These calculated values have been blurred a little, so none is exact

- monoclinic HfO2 (space group P21/c), Mg-Mg pair (Mg(Hf)–Mg(Hf)): approximate HSE06 hybrid DFT (remark: the host may rearrange around Mg_Hf–Mg_Hf(0)) binding energy of the complex (neutral defects, energy released on pairing) 0.74 eV